Values estimated by a neural network for possibly hypothetical materials:

With ML-r2SCAN, we obtain for orthorhombic Pd3W2 (space group Imm2) a least unscreened plasma energy over polarisations of 3.30 eV.
With ML-r²SCAN+U and HSE06, we obtain for tetragonal O6SnTiZr (space group P4_2nm) a largest clamped film e31f of 0.48 C/m².
Calculations on a neutral Sb vacancy in In2SbAs (space group I-42d) (Sb-rich) with ML-r²SCAN+rVV10 yield a unrelaxed formation energy of 3.22 eV.
Calculations on C16H9MnO6 (space group P-1) with ML-r2SCAN yield an estimated band gap with spin-orbit coupling of 2.62 eV.
With ML-r²SCAN+rVV10, we obtain for monoclinic Cl3CsGd6H4N2O3 (space group P2_1/m) a distance to the next valence band of 0.015 eV.
With ML-r2SCAN, we obtain for Ba7Y (space group Fm-3m) a states at the Fermi level of 1.02 per eV per atom.
Calculations on orthorhombic CrO8SeZn2 (space group Pnma) with ML-r²SCAN+U shifted to the HSE06 gap yield a refractive index at long wavelengths of 2.13.
Calculations on rhombohedral Ag3Ge2Pt2 (space group R-3m) with ML-r2SCAN yield a lowest plasma frequency of 3.90 eV.
With ML-r2SCAN, we obtain for hexagonal As4BaNi6 (space group P-6m2) a highest plasma frequency of 4.08 eV.
With ML-r2SCAN, we obtain for orthorhombic Ru5Ta6V (space group Cmmm) a spin polarisation at Fermi level of 26 %.
With ML-r2SCAN, we obtain for orthorhombic Al5Ga3Sr2 (space group Ibam) an interband ε2 (1.25 eV) of 22.0.
Calculations on tetragonal ClInO (space group P4/nmm) with ML-r²SCAN+rVV10 yield a hole mass (in the ab plane) of 1.86 m_e.